Estimates for ideal, clean interfaces

| Crystal | Method | Remark | Work of separation per unit area [J/m2] |
|---|---|---|---|
| Im-3m Li(100) on Pm-3m HfIr3(100) | ML-r2SCAN+rVV10 | - | 3.57 |
| SRO(010) deposited on iridium triphosphide (100) | ML-r2SCAN+rVV10 | this method failed a lab check: work of separation | 2.44 |